These calculated values have been blurred a little, so none is exact

* HfZrO4 [Pc], La_Hf substitution, an ordered alloy: approximate HSE06 charge transition level (0/-1) below the conduction band minimum 5.1 eV